Machine-learning estimates, not calculations

[ML-predicted r2SCAN+rVV10] hexagonal MoC(101̄1)/hexagonal Zr₃Al₃C₅(0001): ideal work of separation = 2.6 J m⁻²
[ML-predicted r2SCAN+rVV10] I4/mcm Pt3Ge(101) on Fm-3m RbBr(110) (remark: this method failed a lab check: work of separation): ideal work of separation = 0.5 J m⁻²
[ML-predicted r2SCAN+rVV10] I4/mmm MoSi2(001) on R-3 ZnPdF6(12-32) (remark: this method failed a lab check: work of separation): ideal work of separation = 4.4 J m⁻²
[ML-predicted r2SCAN+rVV10] cubic Au(100)/cubic Mg₂GeO₄(111) (remark: this method failed a lab check: work of separation): ideal work of separation = 1.4 J m⁻²
[ML-predicted r2SCAN+rVV10] Pm-3m HoTl(110) on Pnnm CrB4(101): ideal work of separation = 2.8 J m⁻²
[ML-predicted r2SCAN+rVV10] Pm-3n Mo3Ga(110) on P63/mmc Zr(0001): ideal work of separation = 4.4 J m⁻²
[ML-predicted r2SCAN+rVV10] Cmcm TaB(010) on Fm-3m Yb(111): ideal work of separation = 3 J m⁻²
[ML-predicted r2SCAN+rVV10] cubic VRh₃(100)/tetragonal Hf₃Ge(110): ideal work of separation = 5.6 J m⁻²
[ML-predicted r2SCAN+rVV10] cubic Mo(100)/orthorhombic GeS(100) (remark: this method failed a lab check: work of separation): ideal work of separation = 2.7 J m⁻²
[ML-predicted r2SCAN+rVV10] cubic TiIr₃(110)/orthorhombic Nb₂B₃(010): ideal work of separation = 5.1 J m⁻²
[ML-predicted r2SCAN+rVV10] interface between CuPd(110) and BaF₂(111) (fluorite structure) (remark: this method failed a lab check: a work of adhesion's change between two substrates): ideal work of separation = 0.6 J m⁻²
[ML-predicted r2SCAN+rVV10] cubic Mo(111)/cubic YAg(111): ideal work of separation = 3 J m⁻²